Rough figures, taken from calculations and perturbed at random

approximate HSE06 gives a defect pair of a nitrogen dopant on an oxygen site and an aluminum dopant on a scandium site in bixbyite O3Sc2 an Eb for (Al_Sc–N_O)′ formed from Al_Sc^{×} + N_O′ (positive if bound) of 0.17 eV.

approximate HSE06 predicts that a defect pair of an interstitial hydrogen atom and a phosphorus dopant on a silicon site in zinc-blende Si0.5Ge0.5 (chemically ordered alloy) (remark: P_Si(+1) can rearrange into a lower defect) has an Eb for (P_Si–H_i)^{×} formed from P_Si^{•} + H_i′ (positive if bound) of 0.42 eV.

approximate HSE06 predicts that a defect pair of an interstitial oxygen atom and a carbon substitutional in diamond cubic Si has an Eb for neutral defects (positive if bound) of 0.02 eV.

approximate HSE06 predicts that a defect pair of a carbon self-interstitial and a phosphorus dopant on a silicon site in 4H-CSi has an Eb for (P_Si–C_i)′ formed from P_Si^{•} + C_i′′ (positive if bound) of 1.97 eV.

approximate HSE06 gives C on O's site next to Cl on O's site in monoclinic ZrO2 (space group P21/c) (remark: a level of C_O–Cl_O may be missing) an Eb for (C_O–Cl_O)′′ formed from C_O′′ + Cl_O^{×} (positive if bound) of 0.53 eV.

approximate HSE06 predicts that a defect pair of a silicon dopant on a hafnium site and a scandium dopant on a hafnium site in monoclinic HfO2 has an E(0/1-) - E_VBM of 1.27 eV.

approximate HSE06 predicts that a calcium dopant on an aluminum site in 2H-AlN has an E(1+/0) - E_VBM of 0.5 eV.

approximate HSE06 predicts that a defect pair of a tungsten dopant on a hafnium site and a carbon dopant on an oxygen site in ordered Hf0.5Zr0.5O2 (space group Pc) (chemically ordered alloy) (remark: some electrons of C_O–W_Hf(-4) may be the host's own) has an E_CBM - E(2-/4-) of 0.34 eV.

approximate r2SCAN gives Mn_i migration in zinc-blende SZn (doubly positive, unpaired electrons: 5) a migration energy (Em) for three-dimensional transport of 0.94 eV.

approximate HSE06 predicts that a defect pair of a fluorine dopant on an oxygen site and a fluorine dopant on an oxygen site in zircon-type HfO4Si (remark: the host may rearrange around F_O–F_O(-2); some electrons of F_O–F_O(-4) may be the host's own) has an E(2-/4-) - E_VBM of 6.84 eV.

approximate HSE06 gives a defect pair of an interstitial lithium atom and a lithium dopant on a gallium site in β-Ga2O3 an E_CBM - E(1+/0) of 4.15 eV.

approximate r2SCAN gives diffusion of silver-site cobalt via silver vacancies in fcc Ag a migration energy (Em) for three-dimensional transport of 0.76 eV.

approximate HSE06 gives F on O's site next to N on O's site in rutile GeO2 (space group P42/mnm) an Eb for (F_O–N_O)^{•} formed from F_O^{•} + N_O^{×} (positive if bound) of 0.09 eV.

approximate r2SCAN predicts that Fe_i migration in zinc-blende AlAs (net charge 0, unpaired electrons: 2) has a migration energy (Em) for three-dimensional transport of 0.45 eV.

approximate HSE06 predicts that a defect pair of a niobium dopant on a titanium site and an aluminum dopant on a titanium site in rutile O2Ti (space group P4_2/mnm) (remark: sensitive to the host's soft mode) has an E_CBM - E(1+/0) of 3.16 eV.

approximate HSE06 predicts that a defect pair of a nitrogen dopant on an oxygen site and an aluminum dopant on a silicon site in low quartz (O2Si) has an Eb for neutral defects (positive if bound) of 1.36 eV.

approximate HSE06 predicts that a defect pair of an interstitial hydrogen atom and a carbon dopant on a boron site in zinc-blende BN has an Eb for (C_B–H_i)′′ formed from C_B′ + H_i′ (positive if bound) of 2.27 eV.

approximate HSE06 predicts that Na on Cd's site next to Na on Cd's site in zinc-blende CdTe (space group F-43m) (remark: a lower state of Na_Cd–Na_Cd(0) may be missing) has an Eb for neutral defects (positive if bound) of 1.08 eV.

approximate HSE06 predicts that a defect pair of an oxygen substitutional and a boron substitutional in cubic diamond (C) has an Eb for Fermi level at the conduction band minimum (positive if bound) of 0.43 eV.

approximate HSE06 predicts that K_i migration in ordered zinc-blende In0.5Ga0.5As (singly positive) has a migration energy (Em) for three-dimensional transport of 0.88 eV.

approximate r2SCAN gives Ca_i migration in β-N4Si3 (doubly positive) a ΔEm ([0 0 1] direction) of 0.1 eV.

approximate HSE06 predicts that a defect pair of a zinc dopant on an indium site and a silicon dopant on an indium site in bixbyite In2O3 (space group Ia-3) (remark: the host may rearrange around Si_In–Zn_In(+2); the host may rearrange around Zn_In(+1)) has an Eb for (Si_In–Zn_In)^{••} formed from Si_In^{•} + Zn_In^{•} (positive if bound) of 0.51 eV.

approximate HSE06 gives C_i migration in θ-Al2O3 (doubly negative) a ΔEm ([0 1 0] direction) of 2.01 eV.

approximate r2SCAN gives F_i migration in ordered crystalline GaInO4Zn (singly negative) a ΔEm ([0 1 0] direction) of 1.32 eV.

approximate HSE06 predicts that Ca on Ga's site next to S on N's site in wurtzite GaN (space group P63mc) has an Eb for Fermi level in the middle of the gap (positive if bound) of 0.65 eV.

approximate r2SCAN predicts that N migration by the interstitial mechanism in Y3Al5O12 (space group Ia-3d) (garnet, charge -1) has a ΔEm ([1 1 -1] direction) of 1.52 eV.

approximate r2SCAN gives Cl_i migration in zircon-type O4SiZr (singly positive) a ΔEm ([0 0 1] direction) of 0.41 eV.

approximate r2SCAN predicts that Mg_i migration in zinc-blende AsB (doubly positive) has a migration energy (Em) for three-dimensional transport of 2.39 eV.

approximate HSE06 predicts that a defect pair of a phosphorus monovacancy and an oxygen dopant on a phosphorus site in zinc-blende GaP (remark: the host may rearrange around O_P–v_P(+2); O_P–v_P can rearrange into a lower defect; v_P can rearrange into a lower defect) has an Eb for Fermi level at the valence band maximum (positive if bound) of -0.35 eV.

approximate HSE06 predicts that a defect pair of arsenic on the gallium site and arsenic on the gallium site in cubic AsGa (remark: the host may rearrange around As_Ga–As_Ga(0); at or just beyond a band edge in HSE06) has an E(0/2-) - E_VBM of 1.33 eV.

approximate HSE06 gives a defect pair of an interstitial hydrogen atom and a magnesium dopant on a titanium site in antiferrodistortive O3SrTi (remark: sensitive to the host's soft mode; the perfect host can distort, which the reference lacks; the host may rearrange around Mg_Ti(0)) an Eb for neutral defects (positive if bound) of 2.45 eV.

approximate r2SCAN predicts that Ca migration by the interstitial mechanism in Cu2O (space group Pn-3m) (cuprite, charge +2) has a migration energy (Em) for three-dimensional transport of 0.19 eV.